| formula | symmetry | theory | surface energy γ [J/m2] |
|---|---|---|---|
| IrAl (111) surface | Pm3̄m, no. 221 | ML-r²SCAN | 2.43 |
| SrV₂F₁₂ (001) surface | P4̄m2, no. 115 | ML-r²SCAN+rVV10 | 0.12 |
| ZrRhGe₂ (110) surface | Pbam, no. 55 | ML-r²SCAN | 1.46 |
| BaV₂WSe₆ (100) surface | Amm2, no. 38 | ML-r²SCAN | 0.47 |